Calculated results with some random noise added

Within approximate HSE06, La on Zr's site next to W on Hf's site in HfZrO4 (Pc) (an ordered alloy) is found to have a pair binding energy (La_Zr(0) + W_Hf(+2) → La_Zr–W_Hf(+2)) of 0.26 eV.
The nearest-neighbour pair of the N-on-O substitution and substitutional Mg on the Zn site in crystalline InGaZnO4, with Ga and Zn ordered in rows was studied in approximate HSE06, where its binding energy (positive if they attract) (between neutral defects) equals 0.27 eV.
In on Ga's site next to Zn on Ga's site in monoclinic Ga2O3 was studied in approximate HSE06, where its binding energy associated with In_Ga(0) + Zn_Ga(-1) → In_Ga–Zn_Ga(-1) equals 0.44 eV.
Within approximate HSE06, a boron atom occupying a gallium site next to interstitial hydrogen in wurtzite GaN is found to have a binding energy in the neutral charge state of 1.79 eV.